Crystal & Functional & Remark & ΔE_form [eV atom⁻¹] \\
\hline
amorphous silver-tellurium-selenium (10 at.% Ag, 85 at.% Te and 5 at.% Se) & ML-r2SCAN+rVV10 & a learned potential made the glass & 0.11 \\
amorphous silicon-oxygen-hydrogen (45 at.% Si, 15 at.% O and 40 at.% H, 2.355 g/cc) & ML-r2SCAN+rVV10 & a learned potential made the glass & -0.40 \\
amorphous Si63Al31O6 oxynitride with 49% N & ML-r2SCAN+rVV10 & a learned potential made the glass & -2.06 \\
amorphous Te77S13Ni10 oxide & ML-r2SCAN+rVV10 & a learned potential made the glass & -1.22 \\
amorphous Ta70B14Co8C8 & ML-r²SCAN & a learned potential made the glass & -0.12 \\
amorphous iron-iridium-phosphorus (78 at.% Fe, 11 at.% Ir and 11 at.% P) & ML-r²SCAN & a learned potential made the glass & -0.02 \\
amorphous nickel-bismuth (77 at.% Ni and 23 at.% Bi) & ML-r²SCAN & a learned potential made the glass & 0.16 \\
amorphous Si15.6Nb12.2Ti3.4O68.7 & ML-r2SCAN+rVV10 & a learned potential made the glass & -2.93 \\